Approximate values from a learned model (not simulated directly)

[ML-DFT (r2SCAN)] Bi-doped Ni at 800 K: ΔG_seg (bulk → GB) = -1.14 eV
[ML-DFT (r2SCAN)] Be-doped Cu at 750 K: ΔG_seg (bulk → GB) = -0.40 eV
[ML-DFT (r2SCAN)] P-doped Cu at 650 K: ΔG_seg (bulk → GB) = -0.85 eV
[ML-DFT (r2SCAN)] Li-doped Pd at 600 K: ΔG_seg (bulk → GB) = -0.02 eV
[ML-DFT (r2SCAN)] Re-doped Cu at 500 K: ΔG_seg (bulk → GB) = -0.26 eV
[ML-DFT (r2SCAN)] Mg-doped Ta at 850 K: ΔG_seg (bulk → GB) = -0.63 eV
[ML-DFT (r2SCAN)] H in Mo at 400 K: ΔG_seg (bulk → GB) = -0.94 eV
[ML-DFT (r2SCAN)] Ru in Al at 500 K: ΔG_seg (bulk → GB) = -0.48 eV
[ML-DFT (r2SCAN)] Tl-doped Pd at 500 K: ΔG_seg (bulk → GB) = -0.28 eV
[ML-DFT (r2SCAN)] Ru-doped Ti at 900 K: ΔG_seg (bulk → GB) = -0.53 eV
[ML-DFT (r2SCAN)] Pd-doped Rh at 700 K: ΔG_seg (bulk → GB) = -0.24 eV
[ML-DFT (r2SCAN)] Sb-doped Ru at 600 K: ΔG_seg (bulk → GB) = -0.78 eV
[ML-DFT (r2SCAN)] Be in Al at 900 K: ΔG_seg (bulk → GB) = -0.37 eV
[ML-DFT (r2SCAN)] B in Al at 550 K: ΔG_seg (bulk → GB) = -0.82 eV
[ML-DFT (r2SCAN)] Sr-doped Ag at 500 K: ΔG_seg (bulk → GB) = -0.94 eV
[ML-DFT (r2SCAN)] Ta-doped Ru at 500 K: ΔG_seg (bulk → GB) = -0.26 eV